Estimates, from a fitted model

ML-estimated thermal conductivity [W/(cm K)]
AgBiSeO0.9S0.1 = 0.00478
europium sulfide Eu2S (C2/m) = 0.0205
La2GeB2O8 = 0.0284
yttrium sulfide Y4S3 = 0.135
Tb0.5Pr0.5ScO3 = 0.0227
YHo6Sb3Se2O7 = 0.092
K2LuC2O6F = 0.0141
cesium bismuth telluride CsBiTe2 = 0.0057
Cu2CdGeS2.9Se1.1 = 0.0172
terbium rubidium sodium chloride TbRb2NaCl6 = 0.0087
potassium copper telluride KCu9Te5 = 0.0156
Al0.01Ga0.99 = 0.483
BiCO3 = 0.0150
Yb2Ge3S8 = 0.0167
cadmium bismuth oxide Cd0.95Bi0.05O = 0.0415
tantalum nickel telluride Ta2NiTe6 = 0.0245